{"formula": "YMnB", "sg": "Cmcm, orthorhombic", "xc": "ML-r2SCAN+rVV10", "maximum local magnetic moment [μ_B]": 3.01}
{"formula": "Ta2PtAl", "sg": "P4/mmm, tetragonal", "xc": "ML-r2SCAN", "Debye temperature [K]": 277}
{"formula": "Cr8La4O3", "sg": "C2/m, monoclinic", "xc": "ML-r2SCAN", "minimum unscreened plasma frequency [eV]": 0.87}
{"formula": "NaYCoWO6", "sg": "P21, monoclinic", "xc": "ML-r2SCAN+U", "energy of the lowest non-ferromagnetic order relative to the ferromagnetic state [meV per magnetic atom]": -3}
{"formula": "Ba4As2O (001) [I4/mmm]/BiSe2 (100) [C2/m] interface", "xc": "ML-r2SCAN+rVV10", "shortest nearest-neighbor distance across the interface [Å]": 2.58}
{"formula": "Bi6C3O2Se", "sg": "C2/m", "xc": "ML-r2SCAN", "R(633 nm) [%]": 41.6}
{"formula": "LiInHfCl6", "sg": "P-31c, trigonal", "xc": "ML-r2SCAN+rVV10", "bandgap calculated with spin–orbit coupling (SOC) [eV]": 2.78}
{"formula": "AgGaTeS", "sg": "Cc, monoclinic", "xc": "ML-r2SCAN", "average phonon frequency ⟨ω⟩ [cm-1]": 152}
{"formula": "VRu", "sg": "P4/nmm, tetragonal", "xc": "ML-r2SCAN", "absolute value of the spin polarization at EF [%]": 21.1}
{"formula": "Mg3Pt5Ge", "sg": "P4/nmm", "xc": "ML-r2SCAN", "R(450 nm) [%]": 56.0}
{"formula": "BaNbO(PO4)", "sg": "Pnma", "xc": "ML-r2SCAN", "estimated min. direct gap [eV]": 0.82}
{"formula": "BaZrSb2", "sg": "R-3m, rhombohedral", "xc": "ML-r2SCAN+rVV10", "density of states at the Fermi level [per eV per atom]": 0.188}
{"formula": "CH4RbN3", "sg": "Pnma, orthorhombic", "xc": "ML-HSE06", "linear birefringence": 0.120}
{"formula": "Ca2SnS3(SH)2", "sg": "C2/m, monoclinic", "xc": "ML-r2SCAN", "atomization energy per atom [eV per atom]": 3.89}
{"formula": "La2Mg2FeIrPd2Rh2", "sg": "R3m, rhombohedral", "xc": "ML-r2SCAN", "solar absorptivity of the opaque material [%]": 42.2}
{"formula": "Zn16Si8O31S", "sg": "P1, triclinic", "xc": "ML-r2SCAN", "electron effective mass along [001] [m0]": 0.41}